Machine-learning estimates for real and hypothetical materials (not calculations):

With ML-r²SCAN+rVV10, we obtain for a film of Mg (10-11) on Cu (111), lattice match 2 (remark: this method failed a lab check) a work of separation of 2.41 J/m2.
Calculations on P4/nmm LaOF(100) on I4/mcm Ba3TiS5(001), fit 2 with ML-r²SCAN+rVV10 (remark: this method failed a lab check) yield a work of separation of 0.87 J/m2.